Estimates, from a fitted model

Columns: ML-estimated formation enthalpy [eV/atom]; ML-estimated thermal conductivity [W/mK]; ML-estimated atomic volume [Å³]
B5Ge3 0.00, 30, 11.66
Ge0.5Tl0.5 0.09, 14, 25.7
TiSn -0.43, 4.4, 20.3
ZrCrAgS4 -1.10, 1.1, 20.1
Zr0.9Sc0.1O1.9174 -3.81, 3.4, 11.48
Al4GeO4 -2.38, 7.5, 14.22
KTlF2 -2.27, 0.9, 20.6
Yb5Sn3 -0.76, 1.4, 29.2
Rb2TeC3Cl18 -0.70, 0.61, 27.7
Mn3FeMo4O16 -2.00, 2.3, 14.18
Sr10Sc9Bi6As3 -0.90, 1.3, 29.1
Ce5Zn4 -0.30, 6.3, 26.6
Cu8GeTe6 -0.14, 1.1, 21.8
C17H17S2 0.04, 2.9, 10.08
Ag0.94Ge0.06 0.02, 100, 16.94
AgAs3 0.03, 1.2, 22.5